These calculated values have been blurred a little, so none is exact

approximate r2SCAN meta-GGA gives interstitial Zn diffusion in tetragonal SnO (q=0) an Em in the (0 0 1) plane of 0.18 eV. approximate r2SCAN meta-GGA gives Mo migration by the interstitial mechanism in Al2O3 (R-3c) (corundum, charge +3, unpaired electrons: 3) (remark: 1 of the search's elastic bands or relaxations gave no result, which could hide a lower path) a migration energy barrier along the [0 0 1] direction of 3.75 eV. approximate r2SCAN meta-GGA predicts that La migration by the interstitial mechanism in HfO2 (P21/c) (monoclinic, charge +3) (remark: In r2SCAN a form with the displaced host atom further from the guest, or the host further rearranged, lies up to 0.1 eV below the lowest compact form) has a migration energy barrier along the [1 1 0] direction of 1.75 eV. approximate HSE06 hybrid DFT gives interstitial Ta diffusion in ZnTe (q=+2, unpaired electrons: 3) (remark: The search reached its limit of time before it had tried every likely hop, so a lower path is likelier than usual; If the spin changes on the way, to 1 unpaired electrons, the barrier in r2SCAN could be as low as 1.74 eV) a barrier to long-range migration in three dimensions of 2.62 eV.